Machine-learning estimates for real and hypothetical materials (not calculations):

[ML-r2SCAN] YBiAu2O6 in C2/m: estimated band gap = 1.29 eV
[ML-r2SCAN] Ca3Th4SnN6 in Pm-3m: estimated band gap = 0.00 eV